Estimated by a model fitted to DFT

estimated HSE06 gives arsenic in place of one silicon atom next to palladium in place of one silicon atom in silicon (remark: shallow levels aren't counted) a ε(0/-1) referenced to the valence band edge of 1.02 eV.

ML-HSE06 gives a complex of substitutional B on the Zr site and substitutional B on the Zr site at nearest-neighbour separation in m-ZrO2 (remark: shallow levels aren't counted) a (-2/-4) level measured from the valence band maximum of 4.99 eV.